Crystal & Theory & Remark & Schottky barrier to the conduction band [eV] \\
\hline
A15 Nb3Te(111)/cubic CaS(100) interface, coincidence cell 2 & ML-r2SCAN+rVV10 with HSE06 band edges & this method failed a lab check & 0.47 \\
R-3m As(0001) on I41/amd GdVO4(100) & ML-r2SCAN+rVV10 with HSE06 band edges & this method failed a lab check; 4f levels left out & 0.48 \\
cubic TmAu(100)/cubic pyrochlore Ca2Nb2O7(110) interface & ML-r2SCAN+rVV10 with HSE06 band edges & this method failed a lab check; 4f levels left out & 0.22 \\
P42/mnm CoGa3(001) on P63/mmc GaSe(0001) & ML-r2SCAN+rVV10 with HSE06 band edges & this method failed a lab check & 0.42 \\
Fm-3m LaSe(100) on P63mc InN(10-10) & ML-r2SCAN+rVV10 with HSE06 band edges & this method failed a lab check & -0.84 \\
α-Al(110)/cubic NaCl(100) interface, coincidence cell 2 & ML-r2SCAN+rVV10 with HSE06 band edges & this method failed a lab check & 2.39 \\
face-centered cubic Ag(111)/layered perovskite Ca3Ti2O7(100) interface & ML-r2SCAN+rVV10 with HSE06 band edges & this method failed a lab check & 1.24 \\
hexagonal NiAs(10-10)/cubic GaP(110) interface & ML-r2SCAN+rVV10 with HSE06 band edges & this method failed a lab check & 1.29 \\
D0a Cu3Al(100)/monoclinic Y2SiO5(11-1) interface, coincidence cell 2 & ML-r2SCAN+rVV10 with HSE06 band edges & this method failed a lab check & 2.49 \\
tetragonal Mo2B(001)/cubic BeSe(110) interface, coincidence cell 2 & ML-r2SCAN+rVV10 with HSE06 band edges & this method failed a lab check & 1.17 \\
tetragonal FePd(100)/monoclinic InNbO4(010) interface & ML-r2SCAN+rVV10 with HSE06 band edges & this method failed a lab check & 0.93 \\
orthorhombic V3B4(001)/monoclinic HgCdO2(11-1) interface & ML-r2SCAN+rVV10 with HSE06 band edges & this method failed a lab check & -0.15 \\
α-Al(110)/tetragonal BaMoO4(101) interface, coincidence cell 2 & ML-r2SCAN+rVV10 with HSE06 band edges & this method failed a lab check & 0.49 \\
P-6m2 MoP(10-11) on P3121 Se(10-10) & ML-r2SCAN+rVV10 with HSE06 band edges & this method failed a lab check & 1.10 \\
Pm-3m Pd3Sn(111) on P63mc PbI2(0001) [4H polytype] & ML-r2SCAN+rVV10 with HSE06 band edges & this method failed a lab check & -0.11 \\
hexagonal ZrB2(10-11)/cubic Ge(111) interface & ML-r2SCAN+rVV10 with HSE06 band edges & this method failed a lab check & 0.63 \\
Fm-3m Au(110) on Cmc21 Zn2PN3(100) & ML-r2SCAN+rVV10 with HSE06 band edges & this method failed a lab check & 2.50 \\
hexagonal Hf(10-10)/rosiaite-type PbSb2O6(10-12) interface & ML-r2SCAN+rVV10 with HSE06 band edges & this method failed a lab check & 0.20 \\
cubic LiZn(111)/ε-ZnO2H2(001) interface & ML-r2SCAN+rVV10 with HSE06 band edges & this method failed a lab check & 0.93 \\
α-Al(111)/monoclinic InTaO4(010) interface & ML-r2SCAN+rVV10 with HSE06 band edges & this method failed a lab check & 0.90 \\
CsCl-type HoMg(110)/trigonal SnSe2(0001) interface & ML-r2SCAN+rVV10 with HSE06 band edges & this method failed a lab check; 4f levels left out & 0.22 \\
cubic ZrRu(110)/defect chalcopyrite ZnAl2Se4(001) interface, coincidence cell 2 & ML-r2SCAN+rVV10 with HSE06 band edges & this method failed a lab check & 1.27 \\
Fm-3m Co2FeAl(111) on R-3 In6WO12(0001) & ML-r2SCAN+rVV10 with HSE06 band edges & this method failed a lab check & 0.08 \\
tetragonal TaP(101)/trigonal La2O2S(0001) interface & ML-r2SCAN+rVV10 with HSE06 band edges & this method failed a lab check & 1.17 \\